Surrogate-model predictions

ML-r²SCAN+rVV10 run on K (110)/fluorite-type CaF2 (110) interface (remark: this method failed a lab check: a work of adhesion's change between two substrates) finished: interfacial cleavage energy = 0.39 J m-2
ML-r²SCAN+rVV10 run on tetragonal AlInAs2 (100) [zincblende (110)] with a fcc Pb (100) overlayer (remark: this method failed a lab check: work of separation) finished: work of separation (WoS) = 0.7 J m-2
ML-r²SCAN+rVV10 run on cubic Lu2O3 (110) with a cubic RbI (110) overlayer finished: work of separation (WoS) = 0.53 J m-2
ML-r²SCAN+rVV10 run on P-3m1 Ag2F(10-10) on I4/mmm TaNi2(001) finished: work of separation (WoS) = 2.59 J m-2
ML-r²SCAN+rVV10 run on tetragonal AgAlSe2 (110) with a hexagonal NbN (10-10) overlayer (remark: this method failed a lab check: work of separation) finished: work of separation (WoS) = 0.57 J m-2
ML-r²SCAN+rVV10 run on tetragonal Ba2ZrO4 (001) with a tetragonal TaMoN (001) overlayer (remark: this method failed a lab check: work of separation) finished: work of separation (WoS) = 1.1 J m-2
ML-r²SCAN+rVV10 run on Pt(111) on PbF2(110) (fluorite structure) (remark: this method failed a lab check: a work of adhesion's change between two substrates) finished: interfacial cleavage energy = 0.68 J m-2
ML-r²SCAN+rVV10 run on K (110)/rock salt-type LiF (110) interface (remark: this method failed a lab check: a work of adhesion's change between two substrates) finished: interfacial cleavage energy = 0.32 J m-2
ML-r²SCAN+rVV10 run on orthorhombic ThSe2 (100) with a L12 ThRh3 (100) overlayer (remark: this method failed a lab check: work of separation) finished: work of separation (WoS) = 2.57 J m-2
ML-r²SCAN+rVV10 run on I4/m Nb5Te4(110) on Pm-3m HoTl(100) finished: work of separation (WoS) = 1.79 J m-2
ML-r²SCAN+rVV10 run on rhombohedral AgScO2 (0001) with a hexagonal AlN (0001)A overlayer finished: work of separation (WoS) = 2.4 J m-2
ML-r²SCAN+rVV10 run on fcc Cu (111) with a β-Mo2N (001) overlayer finished: work of separation (WoS) = 3.03 J m-2
ML-r²SCAN+rVV10 run on Fm-3m Cu(110) on Pnma LaAsTe(101) (remark: this method failed a lab check: work of separation) finished: work of separation (WoS) = 1.21 J m-2
ML-r²SCAN+rVV10 run on cubic AuZn (110) with an orthorhombic Fe3Al2Si4 (001) overlayer finished: work of separation (WoS) = 2.74 J m-2
ML-r²SCAN+rVV10 run on Pd (001)/TaN-terminated TaN (11−21) (ε-TaN type) interface (remark: this method has passed no lab check, and failed one on pairs that react) finished: interfacial cleavage energy = 3.78 J m-2
ML-r²SCAN+rVV10 run on R-3m LiPb(11-20) on Fm-3m Ni(100) finished: work of separation (WoS) = 2.49 J m-2
ML-r²SCAN+rVV10 run on Pnma PdGe(101) on Pnma AlO2H(100) (remark: this method failed a lab check: work of separation) finished: work of separation (WoS) = 0.49 J m-2
ML-r²SCAN+rVV10 run on orthorhombic LaOS (201) with a cubic CoSi2 (110) overlayer (remark: this method failed a lab check: work of separation) finished: work of separation (WoS) = 1.31 J m-2
ML-r²SCAN+rVV10 run on orthorhombic PtGe2 (010) with an α2-Ti3Al (10-10) overlayer finished: work of separation (WoS) = 3.45 J m-2
ML-r²SCAN+rVV10 run on Fm-3m SrSe(100) on Fm-3m RbCl(110) finished: work of separation (WoS) = 0.34 J m-2
ML-r²SCAN+rVV10 run on cubic HfW2 (111) with a trigonal HfTe2 (0001) overlayer finished: work of separation (WoS) = 1.95 J m-2
ML-r²SCAN+rVV10 run on tetragonal NbP (001) with a tetragonal Hf2Si (101) overlayer finished: work of separation (WoS) = 4.28 J m-2
ML-r²SCAN+rVV10 run on orthorhombic VB (001) with a hexagonal Tc (10-10) overlayer finished: work of separation (WoS) = 5.75 J m-2
ML-r²SCAN+rVV10 run on trigonal CaZn2P2 (10-11) with an α-Pa (101) overlayer (remark: this method failed a lab check: work of separation) finished: work of separation (WoS) = 2.16 J m-2
ML-r²SCAN+rVV10 run on cubic TiCoSb (110) with a fcc Pt (111) overlayer (remark: this method failed a lab check: work of separation) finished: work of separation (WoS) = 3.88 J m-2
ML-r²SCAN+rVV10 run on rhombohedral MgTiO3 (10-14) with a η′-Cu6Sn5 (100) overlayer (remark: this method failed a lab check: work of separation) finished: work of separation (WoS) = 0.76 J m-2
ML-r²SCAN+rVV10 run on P-3m1 TiTe2(0001) on Pm-3m ZrIr3(111) finished: work of separation (WoS) = 1.75 J m-2
ML-r²SCAN+rVV10 run on pyrochlore Ca2Nb2O7 (110) with a cubic ZnS (110) overlayer finished: work of separation (WoS) = 0.69 J m-2
ML-r²SCAN+rVV10 run on tetragonal Nb3B2 (110) with a CsCl-type TbZn (111) overlayer finished: work of separation (WoS) = 3.73 J m-2
ML-r²SCAN+rVV10 run on P63/mmc Os(0001) on I4/mmm WSi2(001) finished: work of separation (WoS) = 4.38 J m-2
ML-r²SCAN+rVV10 run on P-6m2 NbN(10-10) on Im-3m Nb(110) finished: work of separation (WoS) = 4.14 J m-2
ML-r²SCAN+rVV10 run on cubic LuMg (100) with a tetragonal WSi2 (101) overlayer finished: work of separation (WoS) = 3.47 J m-2